Output of a DFT surrogate for possibly hypothetical materials (not first-principles results)

cubic Cs2MnGeCl6 (space group Fm-3m) | ML-r2SCAN+U+rVV10 | hole mass 0.92 m_e
Ba2CaSb2 (space group P21/c) | ML-r2SCAN+rVV10 | shear modulus 11.9 GPa
In0.4375Al0.5625As–Al0.9375Ga0.0625P heterointerface on a (001) GaAs substrate | ML-HSE06 + spin-orbit coupling (remark: this method failed a lab check) | electron barrier from the first layer into the second -0.48 eV
hexagonal BaSn2 (space group P6_3/mmc) | ML-r2SCAN meta-GGA | plasma frequency 1.25 eV